Estimates, from a fitted model

# ML-estimated E_g [eV]; ML-estimated average atomic volume [Å³]; ML-estimated static permittivity
Ag₂GeO₃: 1.96, 14.25, 8.9
ZnMo₀.₉₇Te₀.₀₃O₄: 3.71, 13.98, 8.5
Cs0.7GdHgAg0.3Se3: 1.97, 29.4, 14.4
Cu1.9Ni0.1O: 2.39, 12.68, 7.6
Li2Sr1.6Zn0.4S3O12 (Pbcn): 7.49, 12.39, 7.7
Cs₁.₈Rb₀.₂NaLaBr₆: 5.37, 38.5, 7.3
GaSe₀.₂As₀.₈: 1.46, 22.8, 12.7
CdSe₀.₅₉Te₀.₄₁: 1.42, 30.1, 10.0